Estimates for ideal, clean interfaces

crystal  theory  remark  interfacial work of separation [J/m2]
Ti(0001) in contact with HfO2(210) (polar orthorhombic hafnia structure)  ML-estimated r2SCAN+rVV10  this method failed a lab check: a work of adhesion's change between two substrates  2.5
tetragonal HfSiO4(110) on orthorhombic KAuO2(010)  ML-estimated r2SCAN+rVV10  -  0.3
cubic PrMg(100) on cubic GaAs(110)  ML-estimated r2SCAN+rVV10  this method failed a lab check: work of separation  2.1
tetragonal Sn(100) on tetragonal PdHg(110)  ML-estimated r2SCAN+rVV10  -  1.6
P42/mmc PtS(101) on Pnma TlF3(010)  ML-estimated r2SCAN+rVV10  -  0.9
Pt(111) in contact with SrMoO3(110) (cubic perovskite structure)  ML-estimated r2SCAN+rVV10  this method has passed no lab check, and failed one on pairs that react  2
cubic TiW(111) [bcc (111)] on tetragonal TiGa3(001)  ML-estimated r2SCAN+rVV10  -  3.7
cubic Bi4Ge3O12(110) on monoclinic InNbO4(110)  ML-estimated r2SCAN+rVV10  -  1.4
cubic InTe(100) on orthorhombic CaSO4(010)  ML-estimated r2SCAN+rVV10  this method failed a lab check: work of separation  0.2
hexagonal YGa2(0001) on hexagonal YSF(0001)  ML-estimated r2SCAN+rVV10  this method failed a lab check: work of separation  1.5
cubic NiAl(110) on cubic LuS(100)  ML-estimated r2SCAN+rVV10  -  1.8
cubic LaSn3(110) on cubic InP(110)  ML-estimated r2SCAN+rVV10  this method failed a lab check: work of separation  1.1